Surrogate-model predictions (not first-principles results):

Ni₃P₂S₈ in P3̄m1; ML-r2SCAN+rVV10; stiffness coefficient c33 39 GPa
Eu-Pd-Au-Sn compound Eu₂PdAu₄Sn₃ in P4̄m2; ML-r2SCAN; R(550 nm) 53.6 %